Surrogate-model predictions

ferroelectric orthorhombic HfO2, complex of Al occupying one Hf site and B substituting for Hf at nearest-neighbour separation by surrogate HSE06 => energy gain upon Al_Hf(0) + B_Hf(0) → Al_Hf–B_Hf(0) 1.25 eV